Output of a DFT surrogate (not calculations).

Fr6K5Po3H3Br20 (space group I-42m)
functional: ML-r2SCAN+rVV10
bulk modulus: 14.3 GPa

Ag2Li4O9Ti3 (space group P1, triclinic)
functional: ML-r²SCAN
bulk modulus: 108 GPa